Surrogate-model predictions

The first-neighbour pair formed by the Ag_Si substitutional defect and B at a site normally held by Si in beta-Si3N4 (P63/m) was studied in ML-estimated HSE06, where its stabilization energy of the pair in Ag_Si(+1) + B_Si(0) → Ag_Si–B_Si(+1) equals 0.89 eV.

Within ML-estimated HSE06, a complex of the Zn_C substitutional defect and the Ge-on-Si substitution at nearest-neighbour separation in 4H-SiC (P63mc) is found to have a binding energy (attraction positive) for Ge_Si(0) + Zn_C(+1) → Ge_Si–Zn_C(+1) of 0.19 eV.

Mn(i) carrying total charge +1 in anatase TiO2 was studied in estimated HSE06, where its migration barrier equals 1.07 eV.

A Ti atom occupying a Si site beside an Ag_Si substitution in HfSiO4 (I41/amd) was studied in surrogate HSE06, where its binding energy (positive if they attract) (Ag_Si(-1) + Ti_Si(0) → Ag_Si–Ti_Si(-1)) equals 0.37 eV.

Within ML-estimated r2SCAN, the +3 state of Cl_int in Y2O3 (bixbyite) is found to have a migration barrier of 1.96 eV.

The first-neighbour pair formed by a single Mn atom replacing Ga and the Re_Ga substitutional defect in wurtzite GaN (P63mc) was studied in ML-HSE06, where its binding energy (positive if they attract) (Mn_Ga(-1) + Re_Ga(0) → Mn_Ga–Re_Ga(-1)) equals 0.47 eV.

Within surrogate HSE06, the Co_i-H_i pair in diamond is found to have a binding energy (positive if they attract) (Co_i(+1) + H_i(-1) → Co_i–H_i(0)) of 2.73 eV.

Within estimated HSE06, the Mg_Mo-C_i pair in 2H-MoS2 (P63/mmc) (remark: shallow levels aren't counted) is found to have a position of the +1/0 level above the VBM of 0.15 eV.

Within ML-estimated HSE06, a vacancy on the Ge sublattice directly beside In occupying one Ge site in rutile GeO2 is found to have an energy lowering upon pairing, In_Ge(-1) + v_Ge(-4) → In_Ge–v_Ge(-5) of -1.11 eV.

Within ML-predicted r2SCAN, Mn_int(0) in GaSb (zinc-blende) is found to have a migration barrier of 0.36 eV.

Within estimated r2SCAN, the interstitial La atom with charge +3 in zinc-blende ZnS is found to have a rate-limiting migration barrier of 1.28 eV.

Within estimated HSE06, Cd at a Ga site paired with Re in place of one Ga atom in zinc-blende GaAs is found to have an energy released by the reaction Cd_Ga(-1) + Re_Ga(0) → Cd_Ga–Re_Ga(-1) of 0.1 eV.

The In_Hf-Ti_Hf pair in HfZrO4 (Pc) (an ordered alloy) was studied in ML-estimated HSE06, where its binding energy (positive if they attract) (Fermi level at the conduction band's bottom) equals -0.24 eV.

Substitutional indium on the zirconium sublattice next to a Mg_Zr substitution in monoclinic ZrO2 was studied in ML-HSE06, where its stabilization energy of the pair in In_Zr(-1) + Mg_Zr(+1) → In_Zr–Mg_Zr(0) equals 0.82 eV.

Within estimated r2SCAN, diffusing La interstitials carrying total charge +3 in ZnSe (F-43m) (zinc-blende) is found to have a diffusion barrier of 1.33 eV.

Within ML-HSE06, F on the O site next to Mo on the Ti site in tetragonal SrTiO3 is found to have a binding energy (positive if they attract) (between neutral defects) of -0.1 eV.